Calculated results with some random noise added

Within approximate HSE06, La on the Zr site beside an Al atom occupying a Zr site in baddeleyite (ZrO2) (remark: the host may rearrange around Al_Zr–La_Zr(0)) is found to have a E_C − ε(0/-2) of 3.53 eV.
Within approximate HSE06, the C_N-Ti_Si pair in β-Si3N4 [P63/m] is found to have a +1/0 thermodynamic level below the CBM of 5.2 eV.